# Output of a DFT surrogate for materials that may not exist (not calculations)

Q: What does ML-r2SCAN meta-GGA give for PbAg4Zn3F12 (Im-3, no. 204)?
A: The cohesive energy is 3.42 eV/atom.